## Pt(111) on Li2CO3(001) (zabuyelite structure)
ML-r2SCAN+rVV10 with HSE06 band edges results
electron barrier height: 5.04 eV

## interface between titanium(0001) and strontium hafnate (001) (orthorhombic perovskite type)
ML-r2SCAN+rVV10 with HSE06 band edges results
electron barrier height: 0.94 eV

## interface between zinc(0001) and yttrium oxyfluoride (0001) (rhombohedral oxyfluoride type)
ML-r2SCAN+rVV10 with HSE06 band edges results
electron barrier height: 2.88 eV

## interface between platinum(111) and barium fluoride (110) (fluorite type)
ML-r2SCAN+rVV10 with HSE06 band edges results
electron barrier height: 5.12 eV

## interface between zinc(0001) and La-terminated lanthanum oxyorthosilicate (010) (X1 oxyorthosilicate type)
ML-r2SCAN+rVV10 with HSE06 band edges results
electron barrier height: 2.29 eV

## interface between lithium(110) and sodium fluoride (110) (rock salt type)
ML-r2SCAN+rVV10 with HSE06 band edges results
electron barrier height: 1.32 eV

## interface between bismuth(0001) and lanthanum aluminate (11−20) (rhombohedral perovskite type)
ML-r2SCAN+rVV10 with HSE06 band edges results
electron barrier height: 1.85 eV

## interface between Pt3Sn(111) and potassium bromide (001) (rock salt type)
ML-r2SCAN+rVV10 with HSE06 band edges results
electron barrier height: 3.01 eV

## interface between Cu3Au(111) and BaO-terminated barium zirconate (001) (cubic perovskite type)
ML-r2SCAN+rVV10 with HSE06 band edges results
electron barrier height: 2.09 eV

## interface between lead(111) and lanthanum gallate (120) (orthorhombic perovskite type)
ML-r2SCAN+rVV10 with HSE06 band edges results
electron barrier height: 2.10 eV

## Sn(100) on CaCO3(10−14) (calcite structure)
ML-r2SCAN+rVV10 with HSE06 band edges results
electron barrier height: 3.68 eV

## interface between nickel(001) and lithium metasilicate (100) (lithium metasilicate type)
ML-r2SCAN+rVV10 with HSE06 band edges results
electron barrier height: 3.04 eV